{"compound": "Co9In4Zn6Al2", "space_group": "No. 166", "method": "ML-r²SCAN", "interband ε2 at 1 eV": 38.0}
{"compound": "Hf4C2As", "space_group": "R-3m", "method": "ML-r²SCAN", "interband ε2 at 1 eV": 29.5}
{"compound": "RhNi2", "space_group": "C2/c", "method": "ML-r²SCAN", "interband ε2 at 1 eV": 57}
{"compound": "GeMoS2", "space_group": "No. 194", "method": "ML-r2SCAN+rVV10", "interband ε2 at 1 eV": 9.5}
{"compound": "Pt4AgNb", "space_group": "No. 12", "method": "ML-r²SCAN", "interband ε2 at 1 eV": 41.5}
{"compound": "Sc3Ru4Sb", "space_group": "R-3m", "method": "ML-r²SCAN", "interband ε2 at 1 eV": 19.7}
{"compound": "AlInYCa", "space_group": "No. 216", "method": "ML-r²SCAN", "interband ε2 at 1 eV": 10.7}
{"compound": "Ga4Au2Mg3", "space_group": "No. 12", "method": "ML-r²SCAN", "interband ε2 at 1 eV": 36.4}
{"compound": "In4AuPtSr2", "space_group": "No. 38", "method": "ML-r²SCAN", "interband ε2 at 1 eV": 29.4}
{"compound": "Pt10Sn6Ag6Cu6La3", "space_group": "No. 215", "method": "ML-r²SCAN", "interband ε2 at 1 eV": 38.5}
{"compound": "GaPdP", "space_group": "No. 2", "method": "ML-r²SCAN", "interband ε2 at 1 eV": 22.3}
{"compound": "Zr2TeSn", "space_group": "No. 11", "method": "ML-r²SCAN", "interband ε2 at 1 eV": 28.5}
{"compound": "Mg2RhPd5", "space_group": "Pbam", "method": "ML-r²SCAN", "interband ε2 at 1 eV": 38.4}
{"compound": "Mn4CaSr3Te8Se16", "space_group": "No. 160", "method": "ML-r2SCAN+rVV10", "interband ε2 at 1 eV": 6.8}
{"compound": "ScSb2", "space_group": "No. 65", "method": "ML-r²SCAN", "interband ε2 at 1 eV": 31.3}
{"compound": "Ca2Co4Sb4IrRu", "space_group": "No. 51", "method": "ML-r²SCAN", "interband ε2 at 1 eV": 28.2}
{"compound": "PdAuSn4", "space_group": "P4/mmm", "method": "ML-r²SCAN", "interband ε2 at 1 eV": 36.0}
{"compound": "Pd8IrGa12Al12Sr3", "space_group": "No. 8", "method": "ML-r²SCAN", "interband ε2 at 1 eV": 43.0}
{"compound": "RhInLa2Sr4", "space_group": "No. 84", "method": "ML-r2SCAN+rVV10", "interband ε2 at 1 eV": 28.0}
{"compound": "MgPt3Fe2", "space_group": "No. 123", "method": "ML-r²SCAN", "interband ε2 at 1 eV": 24.3}
{"compound": "AuIr4In", "space_group": "No. 65", "method": "ML-r²SCAN", "interband ε2 at 1 eV": 62}
{"compound": "TiZrGe", "space_group": "No. 139", "method": "ML-r²SCAN", "interband ε2 at 1 eV": 27.1}
{"compound": "Al3LaSi3", "space_group": "No. 148", "method": "ML-r²SCAN", "interband ε2 at 1 eV": 8.5}
{"compound": "AuPt4Fe3", "space_group": "I4/mmm", "method": "ML-r²SCAN", "interband ε2 at 1 eV": 31.3}
{"compound": "Pd7Ga6Ti14La9", "space_group": "No. 12", "method": "ML-r²SCAN", "interband ε2 at 1 eV": 41.1}
{"compound": "Ti8SnW3C3", "space_group": "P4/mmm", "method": "ML-r²SCAN", "interband ε2 at 1 eV": 34.6}
{"compound": "GaNi7Te2", "space_group": "No. 97", "method": "ML-r²SCAN", "interband ε2 at 1 eV": 51.9}
{"compound": "La9Ge5Ir4Ru", "space_group": "No. 2", "method": "ML-r²SCAN", "interband ε2 at 1 eV": 25.7}
{"compound": "CaGa3Si", "space_group": "P4/nmm", "method": "ML-r²SCAN", "interband ε2 at 1 eV": 22.5}
{"compound": "Pt6Ru4Ca", "space_group": "No. 121", "method": "ML-r²SCAN", "interband ε2 at 1 eV": 77}
{"compound": "Ni4IrRh4La2", "space_group": "No. 69", "method": "ML-r²SCAN", "interband ε2 at 1 eV": 53.0}
{"compound": "BiZn2Nb4La3C3", "space_group": "No. 63", "method": "ML-r²SCAN", "interband ε2 at 1 eV": 31.7}